Formula	Method	Remark	Result
GaSb–In0.75Al0.1875Ga0.0625As heterointerface, coherently strained to (001)-oriented GaP	ML-HSE06+SOC	this method failed a lab check	CBO (In0.75Al0.1875Ga0.0625As relative to GaSb) -0.3 eV
Al0.6875Ga0.3125As0.875P0.125–GaAs1−xPx (x = 0.25) heterointerface, coherently strained to (001)-oriented GaAs	ML-HSE06+SOC	this method failed a lab check	CBO (GaAs0.75P0.25 relative to Al0.6875Ga0.3125As0.875P0.125) -0.1 eV
In0.625Ga0.375Sb/InAs0.8125P0.1875 on GaSb(001)	ML-HSE06+SOC	this method failed a lab check	CBO (InAs0.8125P0.1875 relative to In0.625Ga0.375Sb) -0.6 eV
In0.625Al0.375As0.3125P0.6875–GaAs1−xPx (x = 0.25) heterointerface, coherently strained to (001)-oriented Al0.9375Ga0.0625As	ML-HSE06+SOC	this method failed a lab check	CBO (GaAs0.75P0.25 relative to In0.625Al0.375As0.3125P0.6875) -0.1 eV